These calculated values have been blurred a little, so none is exact.

We report the approximate r²SCAN (4+/3+) charge transition level above the VBM for a fluorine–tungsten defect pair (F_O–W_In) in InGaZnO4 (indium gallium zinc oxide) (P2/m, an ordered alloy) (remark: F_O–W_In(+4) may not be converged) as about 0.84 eV.
The approximate r²SCAN data give the (2−/4−) charge transition level above the VBM for a silicon–vacancy defect pair (Si_Hf–V_O) in monoclinic hafnium(IV) oxide (remark: some electrons of Si_Hf–v_O(-4) may be the host's own) as about 4.4 eV.
The approximate PBE0 result for the (6−/7−) charge transition level above the VBM of a silicon–tantalum defect pair (Si_Hf–Ta_Hf) in HfO2 (hafnium(IV) oxide) (Pca2_1) (remark: some electrons of Si_Hf–Ta_Hf(-6) may be the host's own; Si_Hf–Ta_Hf(-6) may not be converged; some electrons of Si_Hf–Ta_Hf(-7) may be the host's own; Si_Hf–Ta_Hf(-7) may not be converged; the host may rearrange around Si_Hf–Ta_Hf(-6)) is 5.88 eV.
Our approximate HSE estimate of the (+/0) charge transition level above the VBM for Si on C's site next to Ti on Si's site in 4H-SiC (P63mc) is about 0.9 eV.
Result for an aluminum–vacancy defect pair (Al_Hf–V_O) in ordered Hf0.5Zr0.5O2 (Pc, an ordered alloy), approximate PBE0 level, (+/0) charge transition level above the VBM: 4.22 eV.
In approximate PBE0, the (0/2−) charge transition level above the VBM associated with a silicon–silicon defect pair (Si_B–Si_B) in hexagonal boron nitride (remark: Si_B–Si_B(-2) has rearranged away from the named sites) is 5.2 eV.
The approximate PBE0 number for the (−/2−) charge transition level above the VBM of a nitrogen–zinc defect pair (N_O–Zn_Ga) in InGaZnO4 (indium gallium zinc oxide) (P2/m, an ordered alloy) is about 2.9 eV.
We report the approximate PBE0 (2−/3−) charge transition level above the VBM for a carbon–niobium defect pair (C_O–Nb_Hf) in monoclinic hafnium(IV) oxide as 5.27 eV.
If you need the (7+/5+) charge transition level above the VBM for an aluminum–sulfur defect pair (Al_Hf–S_O) in monoclinic hafnium(IV) oxide (P2_1/c) (remark: Al_Hf–S_O(+7) has rearranged away from the named sites; the host may rearrange around Al_Hf–S_O(+7); Al_Hf–S_O(+7) may not be converged; the host may rearrange around Al_Hf–S_O(+5); Al_Hf–S_O(+5) may not be converged; a level of Al_Hf–S_O may be missing), approximate PBE0 gives about 0.90 eV.
The approximate HSE prediction for the (0/−) charge transition level above the VBM of a vacancy–hydrogen defect pair (V_Mo–H_i) in 2H-moly disulfide (P6_3/mmc) is about 0.30 eV.
What does approximate r²SCAN give for the (3+/2+) charge transition level above the VBM of Si on La's site next to a vacancy of O in hexagonal La2O3 (P-3m1)? about 3.22 eV.
With approximate HSE, the (+/0) charge transition level above the VBM for a manganese–lithium defect pair (Mn_Ga–Li_i) in wurtzite gallium mononitride is 1.08 eV.
The (6+/4+) charge transition level above the VBM for a gallium–nitrogen defect pair (Ga_Zr–N_O) in monoclinic zirconium(IV) oxide (remark: Ga_Zr–N_O(+6) may not be converged), according to approximate r²SCAN, is about -0.54 eV.
In this work, the (2+/+) charge transition level above the VBM for an arsenic-for-indium substitution (As_In) in ZB indium monophosphide at the approximate HSE level is 0.6 eV.
